Estimates, from a fitted model

Each compound, then its ML-estimated dielectric constant
Hf3GeO8: 18.9
Sr5Nb3TaO15: 39.7
BaCu3Ti4O12 (Im-3): 121
Li3VH6O7: 5.7
PbMn0.78Te0.22O3: 45.3
aluminum tin oxide (AlSnO3): 9.2
SrB2CuO5: 7.3
sodium tantalum zinc oxide (NaTaZnO4): 14.0
lithium vanadium cadmium sulfide (LiVCdS4): 9.2
Ba3P3N7 (P2/c): 13.3
europium manganese cobalt oxide (Eu2MnCoO6): 18.7
Mg3Nb2ZnO9 (P-3m1): 15.7
Cu3Se2I2O6: 7.8
strontium indium nitride (Sr3In2N4): 17.8
rubidium lutetium manganese hydride (RbLu3MnH12): 10.2
barium tin oxide (BaSn2O6): 11.3